A fitted model's guesses (not calculations).

crystal, space group, system, theory, remark, result
monoclinic Ag2Cr2SiS6, "C2/m, No. 12", substitutional Ce on the Ag site, "an ML model of the study of a defect (r2SCAN, against HSE06's band edges, with one trapped carrier's self-interaction removed)", further charges may be stable, "formation energy of the defect with the Fermi level at mid-gap, under growth conditions that favour it 2.71 eV"
rhombohedral Cs3As4P3, "R3, No. 146", P-on-Cs antisite, ML-r2SCAN+rVV10 with HSE06 band edges, further charges may be stable, charge-state transition level (0/+) referenced to the VBM 0.41 eV
Sc-terminated ScB2(0001)–TiN(001) interface, -, -, ML-r2SCAN+rVV10, this method failed a lab check, reversible work per unit area to separate the interface into two free surfaces 2.27 J m-2
P in Al at 650 K, -, -, ML-r2SCAN, -, free energy change per solute atom on segregation from the bulk to grain boundaries -0.58 eV
tetragonal ZrZn2Sc, "P42/mmc, No. 131", -, ML-r2SCAN, -, B_0 94 GPa
tetragonal Ca4MgO5, "I4, No. 79", (130) surface, ML-r2SCAN+rVV10, -, ionization potential 4.30 eV
monoclinic RbNbOBr4, "C2, No. 5", -, ML-HSE06, -, estimated E_g 2.77 eV
amorphous GeAsTe (atomic ratio Ge:As:Te = 12:15:73), -, -, ML-r2SCAN+rVV10, a learned potential made the glass, elastic modulus 19.3 GPa
monoclinic Ca4Nb2O9, "P21/c, No. 14", substitutional W on the Nb site, ML-HSE06, further charges may be stable, charge-state transition level (−/0) referenced to the VBM 4.54 eV
tetragonal Cs2HgPdCl6, "I4/mmm, No. 139", -, ML-r2SCAN and r2SCAN+rVV10, -, static dielectric constant ε_0 8.8
"Er2O2Se(01-11) deposited on cubic CdS(100), fit 2", -, -, ML-r2SCAN+rVV10 with HSE06 band edges, 4f levels left out, valence band step from CdS to Er2O2Se 0.63 eV
orthorhombic AsPS2O10, "Cmce, No. 64", (110) surface, ML-r2SCAN+U+rVV10, -, ionization potential 8.84 eV
"InW/amorphous HfSiO4, interfacial oxygen 2 nm⁻²", -, -, ML-r2SCAN, a learned potential made the glass; this method failed a lab check, eWF 4.57 eV
two-layer VTe2Se2 slab, -, -, ML-r2SCAN+rVV10, this method failed a lab check, energy per unit area required to separate the layers 0.327 J m-2
hexagonal Sc4ZnGeC2, "P-6m2, No. 187", -, ML-r2SCAN, -, B_0 96 GPa
orthorhombic SrS, "Cmcm, No. 63", S vacancy, ML-r2SCAN+rVV10 with HSE06 band edges, further charges may be stable, charge-state transition level (0/+) referenced to the VBM 2.81 eV
tetragonal La2SbTe3, "P-4m2, No. 115", -, ML-HSE06, -, estimated E_g 0.00 eV
tetragonal FeAu7Ge2, "I4/mmm, No. 139", (112) surface, ML-r2SCAN, -, vacuum work function 4.82 eV
orthorhombic NiSiB, "Pmn21, No. 31", (110) surface, ML-r2SCAN, -, surface energy γ 1.56 J m-2
amorphous Al42Te58, -, -, ML-r2SCAN+rVV10, a learned potential made the glass, mass per unit volume 4.56 g/cm³
Sr2InOsO6, P21/c, at 300 K, ML-r2SCAN+U, -, κ_lat without phonon-isotope scattering 4.1 W/(m K)
single-layer SnS2 contacted by Ag(100), -, -, ML-r2SCAN+rVV10, -, work of adhesion W_adh for rigid separation 0.94 J m-2
Y12Cd7In21Au16, I4, (110) surface, an ML model of the study of adsorption in HSE06 (starting from r2SCAN's structures), -, HSE06 adsorption energy of H -0.34 eV
orthorhombic AsS, "Pbcn, No. 60", "substitutional P on the S site, defect formation energy minimized over growth conditions", ML-r2SCAN+rVV10 with HSE06 band edges, further charges may be stable, midgap formation energy 0.78 eV
hexagonal Ga2Pd, "P-62m, No. 189", "Pd diffusing interstitially, path: the easiest", ML-r2SCAN on a learned potential's paths, -, diffusion barrier 0.51 eV
orthorhombic Pt3La2Se2, "Cmcm, No. 63", -, ML-r2SCAN, -, plasma energy 1.99 eV
monoclinic C9H13Bi3O5, "P21, No. 4", -, ML-r2SCAN+rVV10, -, hole effective mass 2.45 m_0
Pd5B2/Ga2AsP(110), -, -, ML-r2SCAN with HSE06 band edges, this method failed a lab check, electron Schottky barrier 1.12 eV
crystalline AgCd/amorphous ZrO2, -, -, ML-r2SCAN, a learned potential made the glass, work of adhesion W_ad for rigid separation 0.47 J m-2
single-layer PtTe2 contacted by Rh(110), -, -, ML-r2SCAN+rVV10 with HSE06 band edges, this method failed a lab check, electron Schottky barrier 1.03 eV
SrO(110)–Ga(010) interface, -, -, ML-r2SCAN+rVV10 with HSE06 band edges, -, electron Schottky barrier 1.26 eV
tetragonal Mg2Pd2Zn3, "P4, No. 75", -, ML-r2SCAN, -, plasma energy 6.33 eV